* hexagonal Ti$_{4}$Al$_{2}$Re$_{3}$Ru$_{3}$(10$\bar{1}$0) (P6$_{3}$/mmc, #194): an ML model of the study of adsorption in HSE06 (starting from r2SCAN's structures) energy of hydrogen adsorption with the Heyd–Scuseria–Ernzerhof (HSE06) functional -1.11 eV
* Ir(111)/PbWO$_{4}$(001): ML-r2SCAN+rVV10 with HSE06 band edges electron barrier height 1.95 eV
* orthorhombic KC$_{3}$ON$_{4}$H(011) (Fdd2, #43), from the bulk band edges: ML-hybrid DFT (HSE06) IP 6.85 eV
* Ag48HgS23 (Pba2): ML-DFT (r2SCAN) bulk modulus B 55 GPa
* Al$_{0.9}$Mg$_{0.1}$O$_{1.45}$/ML WS$_{2}$ interface: ML-r2SCAN with hybrid band edges (remark: a learned potential made the glass; this method failed a lab check) conduction band discontinuity (Al$_{0.9}$Mg$_{0.1}$O$_{1.45}$ relative to WS$_{2}$) 1.97 eV
* rhombohedral BaAl$_{2}$O(BO$_{3}$)$_{2}$ (R32, #155), potassium-for-barium substitution: ML-r2SCAN with HSE06 band edges (remark: further charges may be stable) acceptor level (0/−1) above E$_{v}$ 1.50 eV
* TaBr4F (I-4): ML-hybrid DFT (HSE06) predicted bandgap 3.29 eV
* Fm-3m Pt(111) on I-42d CuInSe2(101): ML-r2SCAN+rVV10 (remark: this method failed a lab check) work of separation per unit area 1.83 J/m²
* BaAgP(0001) [P6$_{3}$/mmc]/GaN(11$\bar{2}$0) [P6$_{3}$mc] heterojunction: ML-r2SCAN+rVV10 with HSE06 band edges valence band offset of BaAgP with respect to GaN 2.87 eV
* silicon barium aluminum oxynitride glass (Ba/(Si+Ba+Al) = 0.44, Al/(Si+Ba+Al) = 0.09, N/(N+O) = 0.25): ML-r2SCAN+rVV10 (remark: a learned potential made the glass) E$_{form}$ -2.68 eV atom⁻¹
* rhombohedral SrCuCrS$_{3}$ (R3m, #160), vacancy on the strontium sublattice: ML-r2SCAN+rVV10 with HSE06 band edges (remark: further charges may be stable) acceptor level (0/−1) above E$_{v}$ 0.08 eV
* orthorhombic SrCa$_{2}$AsI$_{3}$ (Cmmm, #65): ML-r2SCAN+rVV10 E$_{f}$ -1.77 eV atom⁻¹
* ThGeSe3 (P-31c): ML-DFT (r2SCAN) predicted bandgap 1.71 eV
* tetragonal Tl$_{5}$S$_{2}$Br (I4/mcm, #140): ML-r2SCAN and r2SCAN+rVV10 ion-clamped dielectric constant 9.7
* trigonal La$_{2}$Pd$_{3}$LiSn$_{2}$ (P3m1, #156): ML-DFT (r2SCAN) predicted bandgap 0.00 eV
* Pm-3m HoMg(100) on F-43m ZnTe(100): ML-r2SCAN+rVV10 (remark: this method failed a lab check) work of separation per unit area 2.18 J/m²